Estimates for ideal, clean interfaces

Calculations on P-3m1 Co2AlSi2(0001) on P-31c Ti6O(0001) with surrogate r2SCAN+rVV10 yield a work of separation of 4.43 J/m².

Calculations on a LaMg(100)/titanium dioxide (101) [I4<sub>1</sub>/amd] junction with surrogate r2SCAN+rVV10 (remark: this method failed a lab check: work of separation) yield a work of separation of 2.22 J/m².